Calculated results with some random noise added

At the approximate DFT-HSE06 level, Mg_Si–Cuᵢ in α-quartz SiO₂ in #154 (remark: the host may rearrange around Mg_Si–Cu_i(-3); Mg_Si–Cu_i(-3) may not be converged; Mg_Si–Cu_i can rearrange into a lower defect) shows a transition level above valence band (-1/-3) of 7.13 eV.